Estimates, from a fitted model

Columns: ML-estimated band gap [eV]; ML-estimated bulk modulus B [GPa]; ML-estimated high-frequency relative permittivity; ML-estimated Debye temperature θ_D [kelvins]; ML-estimated formation enthalpy [eV per atom]
SrK2Se4Sn [No. 161], 2.53, 20, 4.8, 175, -1.34
Bi3ClS8Sn4, 0.99, 36, 11, 196, -0.49
CeP2Br2O8, 2.44, 31, 3.3, 271, -2.22
Se4C4O3, 3.81, 6.8, 3.4, 146, -0.17
BiSeBr0.8Cl0.2, 1.48, 27, 9, 139, -0.55
YAgO2, 3.69, 120, 4.5, 304, -2.53
BaTi0.4Zr0.6O3, 3.40, 150, 4.8, 511, -3.58
SbH0.06Br2.94, 3.05, 10, 5.0, 116, -0.61
SrLi2GeSe4, 2.54, 36, 5.3, 237, -1.28
Sr2.9Pb0.1ScRhO6, 2.53, 130, 4.4, 433, -2.86
V2PtO6 [Pnma], 1.26, 80, 7.1, 384, -1.87
Cd0.5Zn0.5O0.24Se0.76, 1.92, 67, 5.9, 226, -0.92
Au1.6BaH0.4O16Te4 [No. 70], 2.44, 51, 3.7, 267, -1.17
Sr2Te3Sb2O2, 1.09, 36, 14, 193, -1.48
Cd2BIn3O12, 3.30, 110, 3.5, 341, -1.38
Zn2.9Be0.1P2, 1.43, 74, 10, 341, -0.36